compound & symmetry & method & result \\
\hline
Cu2Ni2O5 & Pna21 & ML-r2SCAN+U and HSE06 & ε$_{inf}$ 7.73 \\
rhombohedral Sc$_{10}$Te$_2$WO$_{24}$ & R3m & ML-r2SCAN & ε$_{elec}$ from r2SCAN 4.43 \\
monoclinic Ag$_2$S$_3$ & C2/c & ML-HSE06 & ε$_{inf}$ 6.97 \\
tetragonal In$_2$ZrBr$_6$ & P4/mnc & ML-HSE06 & ε$_{inf}$ 4.77 \\
monoclinic NaNb$_{13}$O$_{33}$ & C2/m & ML-HSE06 & ε$_{inf}$ 4.37 \\
tetragonal Cs$_2$MgO$_2$ & I4/mmm & ML-r2SCAN+U+rVV10 and HSE06 & ε$_{inf}$ 3.01 \\
cubic Zn$_6$TiO$_8$ & Fm$\bar{3}$m & ML-r2SCAN & ε$_{inf}$ 4.75 \\
tetragonal Ag$_4$TiS$_4$ & I$\bar{4}$2m & ML-HSE06 & ε$_{inf}$ 6.36 \\